Estimates, from a fitted model

ML-estimated band gap [eV]:
KErMnSe3: 2.04
Al0.92Ga0.08As0.559Sb0.441 (F-43m, no. 216): 1.59
BiS0.9Se0.1I: 1.50
Cd2GaAgTe4: 1.17
BaAgSnAuS4: 1.83
H0.46V0.54Mg0.46O2: 3.25
CoIO: 2.17
La4Fe(YS5)2: 1.34
Pr0.04Ca0.96MnO3: 1.46
NdEuO3: 3.56
CsEuI3: 2.67
CsLaSnS3.95Se0.05: 2.86
CuSr0.08Ca2.92O4: 1.87
Eu2Si2O7: 3.45
Cr0.83Al0.17CoS2: 0.60
FeC2(ON)2: 3.38
IrAs0.15Sb0.85S: 1.38
K3Tm(AsS4)2: 2.26
K2Zr6O13: 5.12
Tl3SbSe3: 1.26
Dy2S5Ge: 2.30
CuSn2(AsO5)2: 3.05
MgSiAg2Se4: 2.50
As0.99Cu3Si0.01Se3S: 0.78